Surrogate-model predictions

Task: estimate the ML-estimated r²SCAN+rVV10 result for Al3Sc(111) on ZrO2(001) (baddeleyite structure) (remark: this method failed a lab check: a work of adhesion's change between two substrates).
Answer: work of separation 1.54 J/m²

Q: What does ML-estimated r²SCAN+rVV10 give for a Ta5N6(0001) (P6_3/mcm)/In(101) (I4/mmm) junction?
A: The work of separation is 2.1 J/m².

Q: What does ML-estimated r²SCAN+rVV10 give for I41/amd YVO4(100) on P21/c NdCuS2(001)?
A: The work of separation is 0.81 J/m².

Q: What does ML-estimated r²SCAN+rVV10 give for a ZrRh3(110) (Pm-3m)/LiF(100) (Fm-3m) junction (remark: this method failed a lab check: work of separation)?
A: The work of separation is 0.87 J/m².

Task: estimate the ML-estimated r²SCAN+rVV10 result for a Ta5N6(10-10) (P6_3/mcm)/Hf3Te2(001) (I4/mmm) junction.
Answer: work of separation 1.2 J/m²

Task: estimate the ML-estimated r²SCAN+rVV10 result for a KHoS2(10-11) (R-3m)/YF3(111) (Pnma) junction.
Answer: work of separation 0.88 J/m²

Q: What does ML-estimated r²SCAN+rVV10 give for R-3m SrNiF6(11-20) on P4/nmm BiOF(001)?
A: The work of separation is 0.54 J/m².

Task: estimate the ML-estimated r²SCAN+rVV10 result for I4/mcm Mo2B(101) on Fm-3m Al(100).
Answer: work of separation 4.28 J/m²